We used a machine-learned model to estimate what the named method would give for every value below; these are not calculations or measurements. Some random noise has been added.

With exchange and correlation described by surrogate r2SCAN, the interfacial dopant segregation energy for one As atom in place of a host Ge atom at the junction of HfSi2 (C49) and Ge(110) (remark: an idealized interface) is about -1.3 eV.
Our surrogate r2SCAN estimate of the dopant segregation energy (positive if the dopant prefers the semiconductor interior to every interface site) for an extra Zn atom between lattice sites at the interface that Si(111) forms with Mo3P (remark: an idealized interface) is -1.87 eV.
What does surrogate r2SCAN give for the dopant segregation energy (positive if the dopant prefers the semiconductor interior to every interface site) of the H interstitial at the interface of Si(110) with an overlayer of MoN (remark: an idealized interface)? -1.9 eV.
Result for Cu on Si(111) with a single Ta interstitial at the interface (remark: an idealized interface), surrogate r2SCAN level, interface segregation energy (referenced to the dopant inside the semiconductor, negative if the best interface site attracts it): -1.52 eV.
In surrogate r2SCAN, the bulk-to-interface segregation energy associated with the TaGe2/Ge(111) heterointerface hosting one Te atom in place of a host Ge atom (remark: an idealized interface) is about -2.32 eV.
Modelling one Sn atom in place of a host Si atom at the interface of VN (rock salt) on Si(001) (remark: an idealized interface) with surrogate r2SCAN, one finds that the dopant segregation energy (positive if the dopant prefers the semiconductor interior to every interface site) is -0.1 eV.
Entry for Mg on the Si sublattice in the interfacial region of Zr2Si/Si(111) (remark: an idealized interface): surrogate r2SCAN segregation energy (energy change on moving the dopant from inside the semiconductor to its most stable interface site) = about -2.7 eV.
The surrogate r2SCAN data give the segregation energy (best interface site versus semiconductor bulk, negative values favour pile-up) for the Se_Si substitutional defect at the interface of Si(111) with an overlayer of LaRh3 (remark: an idealized interface) as about -2.1 eV.
Result for the Cl interstitial at an interface site in the Y (hcp)/Si(110) stack (remark: an idealized interface), surrogate r2SCAN level, interface segregation energy (referenced to the dopant inside the semiconductor, negative if the best interface site attracts it): -4.1 eV.
This section concerns the Ru_i defect at the buried interface of ScPd3 (relaxed from COD 1523568)-covered Si(001) (remark: an idealized interface), whose segregation energy in surrogate r2SCAN is -2.4 eV.
[surrogate r2SCAN] The interface segregation energy (lowest-energy interface site minus semiconductor bulk site) for the Te-on-Si substitution at the junction of PtGa2 and Si(111) (remark: an idealized interface) is about -2.2 eV.
The surrogate r2SCAN prediction for the dopant segregation energy (best interface site relative to the semiconductor interior, negative if the interface is preferred) of a single Ru interstitial at the Zr/Si(111) interface (remark: an idealized interface) is -2.9 eV.
[surrogate r2SCAN] The interfacial segregation energy for an extra Ru atom between lattice sites at the interface that Si(001) forms with Pt (remark: an idealized interface) is -1.18 eV.
The best-site segregation energy for one Zr atom in an interstitial position at an interface site in the NiGa (CsCl type)/SiGe(001) stack (remark: an idealized interface), according to surrogate r2SCAN, is about -1.9 eV.
In the case of interstitial Zr at the interface of Ge(111) with an overlayer of Os (remark: an idealized interface), the segregation energy per dopant atom from surrogate r2SCAN is -2.9 eV.
Modelling As on the Si sublattice at the Si(111) face beneath a layer of Lu3Si5 (remark: an idealized interface) with surrogate r2SCAN, one finds that the segregation energy per atom (most stable interface position minus a position inside the semiconductor) is -0.4 eV.
Applied to Li on SiGe(001) with Sb substituting for Si at the interface (remark: an idealized interface), surrogate r2SCAN gives the interfacial segregation energy as -0.5 eV.
